Pt2KSe2 (R-3m); ML-r2SCAN+rVV10; bulk modulus B0 47.4 GPa
MgZrN2 (I41/amd), substitutional cerium impurity at the zirconium site (Ce_Zr), under the most favorable growth conditions for the defect; ML-r2SCAN with HSE06 band edges (remark: further charges may be stable); defect formation energy at mid-gap 1.01 eV